Estimated by a model fitted to DFT

SiC (space group F-43m), Ta migration by the interstitial mechanism, 3C, charge 0 | estimated DFT-r2SCAN | migration barrier 1.64 eV